Surrogate-model predictions

With ML-predicted HSE06, we obtain for an extra, interstitial Ni atom beside a vacancy on the O site in monoclinic HfO2 (remark: shallow levels aren't counted) a thermodynamic charge transition level (+3/+2) from the valence band of 2.22 eV.
Calculations on Sn substituting for C beside Co substituting for C in C (Fd-3m) with estimated HSE06 (remark: shallow levels aren't counted) yield a thermodynamic charge transition level (+1/0) from the valence band of 2.11 eV.
With ML-HSE06, we obtain for a single N atom replacing Ge immediately neighbouring one F atom in an interstitial position in diamond-cubic Ge (Fd-3m) (remark: shallow levels aren't counted) a ε(0/-2) − E_V of 0.75 eV.
With ML-HSE06, we obtain for the Se_Si-Fe_i pair in diamond cubic Si (Fd-3m) (remark: shallow levels aren't counted) a thermodynamic charge transition level (+1/0) from the valence band of 0.76 eV.
Calculations on a complex of substitutional Si on the O sublattice and a Ni atom at an interstitial site in beta-Ga2O3 (C2/m) with estimated HSE06 (remark: shallow levels aren't counted) yield a -1/-2 level, VBM-referenced of 3.98 eV.
Calculations on a complex of Cl on the O site and Hf in place of one Zr atom in monoclinic ZrO2 with ML-estimated HSE06 (remark: shallow levels aren't counted) yield an energy of the +1/0 transition above the valence band top of 4.77 eV.
With ML-estimated HSE06, we obtain for the nearest-neighbour pair of La substituting for Ga and Ga at a site normally held by Zn in crystalline InGaZnO4, with Ga and Zn ordered in rows (remark: shallow levels aren't counted) a +2/+1 level, VBM-referenced of 0.02 eV.
Calculations on a complex of Cl at an interstitial site and Fe on the Si sublattice at nearest-neighbour separation in hafnon, HfSiO4 with surrogate HSE06 (remark: shallow levels aren't counted) yield a thermodynamic 0/-1 level above the valence band of 3.55 eV.
With ML-estimated HSE06, we obtain for La on Al's site next to interstitial C in α-Al2O3 (remark: shallow levels aren't counted) a ε(+4/+2) referenced to the valence band edge of 2.23 eV.
Calculations on Nb occupying one Y site directly beside the F-on-O substitution in cubic Y2O3 with ML-predicted HSE06 (remark: shallow levels aren't counted) yield a ε(+2/+1) − E_V of 3.76 eV.
Calculations on a single Si vacancy immediately neighbouring Sn occupying one Si site in 4H-SiC with ML-estimated HSE06 (remark: shallow levels aren't counted) yield a +1/0 ionization level above the VBM of 0.04 eV.
With ML-estimated HSE06, we obtain for Al on Si's site next to interstitial F in orthorhombic Si2N2O (remark: shallow levels aren't counted) a transition level above valence band (-1/-2) of 2.22 eV.
Calculations on a complex of substitutional Si on the O sublattice and an extra, interstitial O atom in α-quartz SiO2 with surrogate HSE06 (remark: shallow levels aren't counted) yield a thermodynamic charge transition level (+4/+3) from the valence band of 0.16 eV.
With ML-HSE06, we obtain for Sn substituting for Ga in the first coordination shell of Hf occupying one Ga site in wurtzite GaN (remark: shallow levels aren't counted) a location of ε(+2/+1) above the valence band edge of 3.09 eV.
With estimated HSE06, we obtain for a nickel interstitial beside aluminum substituting for silicon in zircon, ZrSiO4 (remark: shallow levels aren't counted) a transition level for +2/+1 relative to the VBM of 0.92 eV.
Calculations on the nearest-neighbour configuration of Sb at a site normally held by B and an extra F atom between lattice sites in h-BN (P63/mmc) with ML-HSE06 (remark: shallow levels aren't counted) yield an energy of the +1/0 transition above the valence band top of 3.46 eV.